# Neural-network predictions for materials that may not exist (not calculations)

Ca2MgIn2As2Te2 (P6_3/mmc)
functional: ML-DD-r2SCANH with spin-orbit coupling
estimated band gap: 1.07 eV

FrAsH (P1)
functional: ML-DFT-HSE06
estimated band gap: 1.75 eV

SrAg2S2 (Ibca)
functional: ML-DFT-HSE06
estimated band gap: 1.95 eV

PbGeSe2 (P-1)
functional: ML-GW (G0W0@r2SCAN)
estimated band gap: 1.33 eV

SeBe2InTe4 (I-4)
functional: ML-DFT-HSE06
estimated band gap: 0.00 eV

LiAgMnI4 (I-4)
functional: ML-DFT-HSE06
estimated band gap: 3.88 eV

RbPb3SiSe4Br3 (P6_3)
functional: ML-DFT-HSE06
estimated band gap: 2.97 eV

In2(C2O4)3·6H2O (P2_1/c)
functional: ML-DFT-HSE06
estimated band gap: 5.04 eV

Li16Fe8GaB7O32 (C2)
functional: ML-DFT-HSE06
estimated band gap: 3.78 eV

Ge14H22Cl4N2ZnO10 (P-1)
functional: ML-DFT-HSE06
estimated band gap: 4.05 eV

Ra2YBiO6 (Fm-3m)
functional: ML-DFT-HSE06
estimated band gap: 3.63 eV

Sr15Al3Ni2Mo3O30 (I-4)
functional: ML-DFT-HSE06
estimated band gap: 1.53 eV

NdCe4S10 (I4/m)
functional: ML-DFT-HSE06
remark: 4f levels left out
estimated band gap: 1.14 eV

Y3SeI3 (I4_132)
functional: ML-DFT-HSE06
estimated band gap: 0.00 eV

HfMo2O8 (C2/m)
functional: ML-DFT-HSE06
estimated band gap: 4.43 eV

NaLaO2 (R-3m)
functional: ML-DFT-HSE06
estimated band gap: 5.27 eV